# Estimates from a network trained on simulations for known or invented materials (not calculations)

[ML-DFT (r2SCAN)] C8H11Ti3O4 (P2_1, monoclinic): r2SCAN gap without the coupling = 1.55 eV
[ML-DD-RSH-CAM] CaBe2N2 (I4/mcm, tetragonal), interstitial N (N_i) (remark: further charges may be stable): transition level below conduction band (0/-1) = 1.94 eV
[ML-DFT (r2SCAN)] Rb2HgNiF6 (Fm-3m, cubic): density = 5.72 g/cm³
[ML-DFT (r2SCAN)] LiAlRh4O8 (F-43m, cubic): vibrational free energy (100 K) = 76.5 meV/atom
[ML-r2SCAN+rVV10 shifted to the HSE06 gap] C14H14MnPd10 (P2_1/c, monoclinic): birefringence at long wavelengths = 0.228
[ML-r2SCAN+rVV10] Pnma LaInO3 (110)/P-6m2 InSe (0001) junction: shortest distance across = 3.03 Å
[ML-r2SCAN+rVV10 and r2SCAN] Cd2GaScTe4 (I-4, tetragonal): largest thickness coupling k2 = 0.17 %
[ML-r2SCAN+rVV10] SiAs (C2/m): cohesive energy with spin-orbit coupling = 4.02 eV/atom